Values estimated by a neural network for real and hypothetical materials (not simulated directly):

Formula & Space group & System & Functional & Result \\
\hline
AlO(AsO4) & Fmmm & - & ML-HSE & predicted band gap 4.52 eV \\
PdMg & P-6m2 & (10-10) surface & ML-r²SCAN & surface energy 1.26 J/m2 \\
Cu2HfSn & Fm-3m & (110) surface & ML-r²SCAN & work function 4.60 eV \\
AlSbO3 & R-3 & - & ML-r²SCAN & electronic permittivity by r2SCAN 3.64 \\